Compound; Symmetry; Case; Method; Remark; Result
Au31InS16; R-3m; (01-18) surface; ML-DFT-r2SCAN; -; specific surface energy 0.47 J/m^2
Yb3InGeS2; R-3m; -; ML-DFT-r2SCAN; -; E_form -1.51 eV/atom
MgHgCa2Te4; I-4; -; ML-r2SCAN+rVV10; -; bulk elastic modulus 32.5 GPa
SmMgTaTi2; I4/mmm; -; ML-DFT-r2SCAN; -; bulk elastic modulus 73 GPa
Gd2Ge2O7 (gadolinium pyrogermanate); P1; -; ML-DFT-HSE06; -; estimated energy band gap 5.34 eV
cubic BaO(100) on PuBr3-type DyCl3(001); -; -; ML-r2SCAN+rVV10 with HSE06 band edges; 4f levels left out; VBM of BaO relative to DyCl3 3.69 eV
InFe2; P63/mmc; (20-21) surface; ML-DFT-r2SCAN; -; work function Φ 4.25 eV
GaAs0.6875Sb0.3125/In0.3125Al0.6875As0.75Sb0.25 on Si0.25Ge0.75(001); -; -; ML-HSE06 + SOC; this method failed a lab check; CBM of In0.3125Al0.6875As0.75Sb0.25 relative to GaAs0.6875Sb0.3125 0.04 eV
ordered In0.5Ga0.5As; Pmc21; (110) surface; ML-r2SCAN+rVV10; -; ionization energy 5.15 eV
NaPtH3; Cmcm; (011) surface; ML-DFT-r2SCAN; -; work function Φ 4.13 eV
Y8Sc7IrO24; Pbcn; (110) surface; ML-DFT-r2SCAN; -; ionization energy 4.02 eV
Bi3GaTi3O12; Pc; -; ML-DFT-r2SCAN; -; mh 4.1 m_e
Ta2CoNi9; P4/mmm; -; ML-DFT-r2SCAN; -; estimated energy band gap 0.00 eV
Y3SeO7; C2221; -; ML-DFT-r2SCAN; -; rigidity modulus 76 GPa
amorphous Zn41Sn39Ge20 oxide; -; -; ML-DFT-r2SCAN; a learned potential made the glass; static dielectric constant 13.2
I4/mmm Ca4As2O(001) on Fm-3m Au(111); -; -; ML-r2SCAN+rVV10; this method failed a lab check; work per unit area to separate the interface into two free surfaces 1.44 J/m^2
CdW6N4; C2; -; ML-DFT-r2SCAN; -; rigidity modulus 152 GPa
Mo5B2Th; I4/mcm; -; ML-DFT-r2SCAN; without LO-TO splitting; top zone-centre optical mode 536 cm-1
amorphous Si57La30Y13 oxide; -; -; ML-DFT-r2SCAN; a learned potential made the glass; ΔE_form -3.30 eV/atom
In0.0625Al0.125Ga0.8125As0.75P0.25–InxAl1−xP (x = 0.625) heterointerface on a (110) In0.3125Ga0.6875As substrate; -; -; ML-HSE06 + SOC; this method failed a lab check; VBM of In0.0625Al0.125Ga0.8125As0.75P0.25 relative to In0.625Al0.375P 0.55 eV
LiWS2; P63/mmc; -; ML-rev-vdW-DF2; -; E_form -0.97 eV/atom
a-Ga34.7Zr2.8In2O60.6; -; -; ML-r2SCAN+rVV10; a learned potential made the glass; ρ 5.35 g/cm^3
a-La20.4Sn14.1Ga2.6O62.8; -; -; ML-DFT-r2SCAN; a learned potential made the glass; static dielectric constant 19.7
Ca8AuBi5; I-4; -; ML-r2SCAN+rVV10; -; estimated energy band gap 0.67 eV